Rough figures, taken from calculations and perturbed at random

{"formula": "α-Al2O3", "case": "substitutional Zr on the Al site paired with one Zn atom in place of a host Al atom at nearest-neighbour distance", "xc": "approximate HSE06", "remark": "Zn_Al–Zr_Al(-3) has rearranged away from the named sites; some electrons of Zn_Al–Zr_Al(-3) may be the host's own", "-1/-3 level, VBM-referenced [eV]": 8.25}
{"formula": "monoclinic HfO2", "case": "Ba_Hf-Y_Hf pair", "xc": "approximate HSE06", "remark": "the host may rearrange around Ba_Hf–Y_Hf(+2); Ba_Hf–Y_Hf(0) has rearranged away from the named sites; the host may rearrange around Ba_Hf–Y_Hf(0)", "transition level above valence band (+2/0) [eV]": 0.39}